Approximate values: calculated results with some random noise added.

The entry for a F dopant on an O site complexed with a missing Si atom in sinoite (Si₂N₂O) (remark: the host may rearrange around F_O–v_Si(0); the host may rearrange around F_O(0); v_Si can rearrange into a lower defect) records the approximate HSE06 binding energy of the complex (neutral pair from neutral constituents, positive = bound) as 5.57 eV.
Our approximate r2SCAN estimate of the (2+/-) charge transition level above the VBM for a N dopant on an O site complexed with a Si dopant on a Hf site in monoclinic HfO₂ is about 1.63 eV.
Approximate r2SCAN puts the solute–vacancy pair binding energy (negative = repulsive) for the Pd–vacancy pair moving on the Ta sublattice in bcc Ta at about 0.34 eV.
Within approximate HSE06, the binding energy of the complex (neutral pair from neutral constituents, positive = bound) for a missing Ga atom complexed with interstitial H in GaAs (remark: v_Ga–H_i can rearrange into a lower defect; v_Ga can rearrange into a lower defect) comes to 3.02 eV.
According to approximate r2SCAN, the activation energy of diffusion for the Au–vacancy pair moving on the Al sublattice in Al equals about 1.17 eV.
Turning to Se substituting for Ge or Si at the Si₀.₅Ge₀.₅/Si(111) heterointerface (1.95 x 10^14 cm^-2) (remark: the alloy is an ordered stand-in), the approximate r2SCAN E_seg (from bulk Si) amounts to 0.06 eV.
For reference, the approximate r2SCAN (Ansatz, relaxing) segregation energy per defect for a Σ7(123) grain boundary in Mo with S at interstitial site 1 and S substituted at the tight site is about -1.8 eV.
We consider Zn0.625Mg0.375S0.5Se0.5/GaAs on GaAs(110) (remark: this method failed a lab check: barrier for electrons), for which the approximate HSE06 + SOC conduction band offset ΔEc (positive if lower in Zn₀.₆₂₅Mg₀.₃₇₅S₀.₅Se₀.₅) is -0.11 eV.
Result for the interface of GaP₀.₁₂₅As₀.₈₇₅ with Al₀.₃₇₅Ga₀.₆₂₅As₀.₅P₀.₅ grown on GaAs(001), approximate HSE06 + SOC level, conduction band offset ΔEc (positive if lower in GaAs₀.₈₇₅P₀.₁₂₅): about 0.2 eV.
Note that the approximate r2SCAN with HSE06 band edges p-type SBH for Yb₃Si₅ on top of N-terminated diamond(110) (remark: this method failed its lab check) is 3.17 eV.
Checked the approximate PBE0 (+/0) charge transition level above the VBM for a C dopant on a N site complexed with a Hf dopant on an Al site in AlN and got about 1.5 eV.
Q: What is the approximate dielectric-dependent hybrid + SOC conduction band offset ΔEc (positive if lower in KTaO₃) for the interface of KTaO₃ with CaHf₀.₇₅Zr₀.₂₅O₃ grown on CaZr₀.₂₅Hf₀.₇₅O₃(001) (remark: this method failed a lab check: barrier for electrons)? A: 2.4 eV.
For a F dopant on an O site complexed with a missing Hf atom in monoclinic ordered Hf₀.₅Zr₀.₅O₂ (Pc, alloy in an ordered configuration) (remark: F_O–v_Hf can rearrange into a lower defect), the approximate r2SCAN metastable (2-/3-) charge transition level above the VBM is about 0.5 eV.
The entry for orthorhombic FeP₂(010)/orthorhombic Cd₂GeAs₄(100) records the approximate r2SCAN+rVV10 with HSE06 band edges valence band offset ΔEv (positive if lower in Cd₂GeAs₄) as -1.26 eV.
